Estimates, from a fitted model

# ML-estimated bandgap [eV]; ML-estimated melting temperature T_m [K]; ML-estimated compression modulus [GPa]; ML-estimated heat conductivity [W/(m K)]; ML-estimated shear modulus G [GPa]
Ta0.06Nb0.94O2F, 3.29, 1271, 37.3, 2.64, 41.6
Ti0.98Ta0.02Se2, 0.08, 1439, 37.8, 3.79, 22.9
BaZrO0.9Se2.1, 1.66, 1722, 72, 1.21, 36.6
Ca2Cl2O2Zn, 4.21, 1365, 65, 2.91, 35.2
tetragonal Tl2AgSbTe4 [No. 121], 0.20, 730, 27.0, 0.375, 10.4
SnAlGdO4, 3.43, 1575, 108, 2.15, 55
CdO0.98S0.02, 2.45, 1609, 148, 6.3, 48.8
LiTe2C2H [P21/c], 1.79, 660, 13.3, 2.24, 7.4